Rough figures, taken from calculations and perturbed at random

When the N_O-P_Si complex in zircon, ZrSiO4 is calculated with approximate HSE06, the transition level below conduction band (+2/+1) is 4.8 eV.

When Be on C's site next to O on C's site in C (space group Fd-3m) is calculated with approximate HSE06, the CBM-referenced depth of ε(0/-1) is 3.09 eV.

When P in place of one Si atom next to an extra, interstitial H atom in sinoite (Si2N2O) is calculated with approximate HSE06 (remark: P_Si–H_i(+2) is lower with its parts further apart), the +2/0 level below the conduction band minimum is 3.96 eV.

When the first-neighbour pair formed by Si occupying one Ga site and an empty O lattice site in InGaZnO4 (space group P2/m) (an ordered alloy) is calculated with approximate HSE06, the ε(+3/+1) measured down from the conduction band edge is 0.95 eV.

When S on O's site next to S on O's site in monoclinic Ga2O3 is calculated with approximate HSE06 (remark: S_O–S_O(+4) may not be converged; the host may rearrange around S_O–S_O(+4)), the +4/+2 thermodynamic level below the CBM is 3.09 eV.

When N on the O sublattice as a nearest neighbour of the Mg vacancy in rock-salt MgO is calculated with approximate HSE06 (remark: N_O–v_Mg(+3) can rearrange into a lower defect; N_O–v_Mg can rearrange into a lower defect), the ε(+3/+1) measured down from the conduction band edge is 5.42 eV.